Estimates for ideal, clean interfaces

film of rhombohedral Bi (011̄2) on tetragonal ScVO₄ (101) | surrogate r2SCAN+rVV10 (remark: this method failed a lab check: work of separation) | work of separation 0.34 J/m²